Approximate values from a learned model for real and hypothetical materials (not first-principles results)

ML-r2SCAN+U shifted to the HSE06 gap run on orthorhombic Na2V3CrO8 (sodium vanadium chromium oxide) (space group Pmmn, #59) finished: double refraction at long wavelengths = 0.48
ML-r2SCAN+rVV10 shifted to the HSE06 gap run on monoclinic Ca2Ho2S5 (calcium holmium sulfide) (space group C2/m, #12) finished: double refraction at long wavelengths = 0.046
ML-r2SCAN+U shifted to the HSE06 gap run on monoclinic Fr2KCrF6 (francium potassium chromium fluoride) (space group P21/m, #11) finished: double refraction at long wavelengths = 0.0063
ML-r2SCAN shifted to the HSE06 gap + spin-orbit coupling run on tetragonal Br4H2RbTl (space group I422, #97) finished: double refraction at long wavelengths = 0.132
ML-r2SCAN shifted to the HSE06 gap run on triclinic LaAu5S4 (lanthanum gold sulfide) (space group P-1, #2) finished: double refraction at long wavelengths = 0.31
ML-r2SCAN+U shifted to the HSE06 gap run on tetragonal RaFe2AmO5 (radium iron americium oxide) (space group P4/nmm, #129) finished: double refraction at long wavelengths = 0.073
ML-r2SCAN+rVV10 shifted to the HSE06 gap run on rhombohedral C21H30CuF6V (space group R3, #146) finished: double refraction at long wavelengths = 0.039
ML-r2SCAN+U shifted to the HSE06 gap run on tetragonal GaO6SbTc (space group P42nm, #102) finished: double refraction at long wavelengths = 0.120